Estimates, from a fitted model

Columns: ML-estimated formation enthalpy per atom [eV atom⁻¹]; ML-estimated Young's modulus [GPa]
Yb5Ir2, -0.57, 54
CuH2Cl2O, -0.89, 30.1
Ca3SO4, -2.81, 101
S3Ni7O10, -1.23, 153
MgAl13, -0.03, 84
CeSO, -3.02, 124
MnZn2, -0.09, 120
BiTeF, -1.13, 34.4
ZnTeO4 [I-4], -1.34, 106
SmCo0.8Ru0.2O2.982, -2.59, 165
Ti0.91Co0.09O2 [No. 136], -3.12, 265
strontium hexafluorozirconate, -4.09, 57
Ag2CuMnO4, -0.98, 85
Co2Te3, -0.20, 92
NiMo, -0.06, 287
silver trifluoride [No. 148], -1.00, 28.0
TiTeO5, -2.01, 196
Nb2Sc17, -0.11, 80
La2Hf2S2O5, -3.49, 165
Cd2Pt, -0.32, 79
SbSBr3, -0.44, 16.1
LiVI6, -0.64, 16.5
Se3Cl2, -0.25, 15.6
ReRu2, -0.10, 498
SmNaF4, -3.99, 81
Ta4Ti2Zn3Cr3O26, -2.49, 125
Ca2ScNi, -0.18, 33.9
WAg2I6, -0.25, 19.1
TbOs2, -0.27, 205
Zn0.48Mn5.52N5.4, -0.41, 221
Pt3Si, -0.59, 183
LiFeF4, -2.77, 85